# ML estimates for real and hypothetical materials (not first-principles results)

a-SiO2/(Ga,Lu)O_x/a-HfO2 (interlayer with Ga:Lu = 50:50 and 10.9×10¹⁴ cations cm⁻²) by ML-r2SCAN (remark: a learned potential made the glass; this method failed a lab check; the HfO2 is largely crystalline) -> threshold-voltage change (ΔV_TH) -0.078 V
Sr4CoNbO8 (space group Cmmm) by ML-r2SCAN+U -> electron effective mass 0.94 m_0
Ru2Ge3 (space group Pbcn), Ga on Ge's site by ML-r2SCAN with HSE06 band edges (remark: further charges may be stable) -> trap level E_t − E_v (0/-) 0.00 eV
monoclinic Al2O3(100) covered by Sr3GeO(100) by ML-r2SCAN+rVV10 (remark: this method failed a lab check) -> work per unit area to separate the interface into two free surfaces 0.53 J m-2
amorphous Fe0.62Zr0.22P0.16 by ML-r2SCAN (remark: a learned potential made the glass) -> per-atom formation energy -0.26 eV/atom
AlAs0.125Sb0.875/In0.625Al0.375P0.6875Sb0.3125 on InP(001) by ML-HSE06+SOC (remark: this method failed a lab check) -> valence band offset E_v(AlAs0.125Sb0.875) − E_v(In0.625Al0.375P0.6875Sb0.3125) 0.32 eV
CsNiPO4·6H2O (space group F-43m) by ML-r2SCAN+U -> electron effective mass 5.0 m_0
amorphous Se0.83As0.09Sb0.08 by an ML model of a learned potential -> density (d) 4.38 g/cm3
monolayer PdS2 supported on As(0001) by ML-r2SCAN+rVV10 with HSE06 band edges (remark: this method failed a lab check) -> n-type Schottky barrier height 0.55 eV
Ca3CuAs (100) (space group Imma) by ML-r2SCAN -> surface energy 0.60 J m-2
monolayer WS2 supported on Sb(0001) by ML-r2SCAN+rVV10 with HSE06 band edges (remark: this method failed a lab check) -> n-type Schottky barrier height 0.40 eV
TiGe7 (space group Fm-3m) by ML-r2SCAN -> shear elastic modulus 45.5 GPa
Ho4Mn5Co9 (space group R-3m) by ML-PBEsol -> bulk elastic modulus 152 GPa
GaHfTaO6 (space group P4_2nm) by ML-HSE06 -> estimated energy gap 4.49 eV
MgZr7Ge16 (space group I4/mmm), (001) surface by ML-r2SCAN -> energy of adsorption of NH3 (r²SCAN meta-GGA) -1.01 eV
SnSb2Te4(0001) covered by WS2(0001) by ML-r2SCAN+rVV10 (remark: this method failed a lab check) -> work per unit area to separate the interface into two free surfaces 0.27 J m-2
Na9W3SbS16 (space group P-4), S on W's site by ML-DD-RSH-CAM (remark: further charges may be stable) -> trap level E_t − E_v (0/-) 2.46 eV
Cu4ZnO5 (space group R3m) by ML-HSE06 -> estimated energy gap 2.28 eV
Al4Zn13Pd4Pt4 (space group C2/m) by ML-r2SCAN -> formation energy -0.53 eV/atom
Co(0001) on BP(110) (zinc blende structure) by ML-r2SCAN+rVV10 (remark: this method failed a lab check) -> reversible work per unit area to separate the interface into two free surfaces 2.99 J m-2
Ca2Zr2PaNbV2O16 (space group C2) by ML-HSE06 -> estimated energy gap 4.28 eV
TiAl on 6H-SiC(000-1) by ML-r2SCAN -> specific interfacial energy 0.66 J m-2
Sn-ended orthorhombic perovskite-type CaSnO3(010) with a TiAl(101) overlayer by ML-r2SCAN+rVV10 (remark: this method failed a lab check) -> reversible work per unit area to separate the interface into two free surfaces 3.39 J m-2
RhSb2 (space group P2_1/c), Te-for-Sb substitution (Te_Sb), at the chemical potential limit most favorable to the defect by ML-r2SCAN with HSE06 band edges (remark: further charges may be stable) -> formation energy for E_F in the middle of the band gap 0.18 eV